Learned estimates of DFT results for possibly hypothetical materials (not simulated directly).

[ML-r2SCAN meta-GGA] AgF2MnSe (space group #123): enthalpy of formation = -1.6 eV/atom
[ML-r2SCAN meta-GGA] GeZn2 (space group #63): predicted VBM–CBM gap = 0.0 eV